Surrogate-model predictions

According to ML-predicted r²SCAN, vacancy-mediated P diffusion on the Ta sublattice in WC-type tantalum nitride has a migration barrier of 3.75 eV. According to ML-HSE, Ge hopping between interstitial positions in tetragonal zirconia (neutral) has a migration barrier of 1.27 eV.